Estimates for ideal, clean interfaces

Sr2Ru3O10(100) [C2/m] on Cu2HgSiS4(010) [Pmn21]
functional: surrogate r2SCAN+rVV10
remark: this method failed a lab check: work of separation
ideal work of separation: 0.5 J/m²